Q: What does ML-DFT (r2SCAN) give for orthorhombic Cs2Zn3Te4 (space group Ibam)?
A: The C11 is 44 GPa.

Q: What does ML-r2SCAN+rVV10 give for melt-quenched amorphous B0.41Si0.31Al0.28O1.655 (remark: a learned potential made the glass)?
A: The mean cation coordination number is 3.64.